Sr3Ga2O6 (strontium gallium oxide) in P21/c, no. 14 by ML-HSE06 hybrid DFT -> estimated VBM–CBM gap 4.53 eV
Fe5Ru2O12 (iron ruthenium oxide) in C2/m, no. 12 by ML-HSE06 hybrid DFT -> estimated VBM–CBM gap 1.66 eV
KTiF5 in C2/c by ML-HSE06 hybrid DFT -> estimated VBM–CBM gap 6.37 eV
BaTcSb (barium technetium antimonide) in P4/nmm, no. 129 by ML-HSE06 hybrid DFT -> estimated VBM–CBM gap 0.00 eV
CuAlGeF in P4/nmm by ML-HSE06 hybrid DFT -> estimated VBM–CBM gap 0.00 eV
Ag2 Ge1 S2 Si1 Te2 in C2, no. 5 by ML-HSE06 hybrid DFT -> estimated VBM–CBM gap 1.37 eV
Li6ZnBr8 (lithium zinc bromide) in Fm-3m, no. 225 by ML-HSE06 hybrid DFT -> estimated VBM–CBM gap 4.77 eV
LiPuF4 in I41/a by ML-HSE06 hybrid DFT -> estimated VBM–CBM gap 3.78 eV